Estimated by a model fitted to DFT

Calculations on the Hf_Al-Co_i pair in wurtzite AlN with estimated HSE06 (remark: shallow levels aren't counted) yield a 0/-1 level, VBM-referenced of 5.11 eV.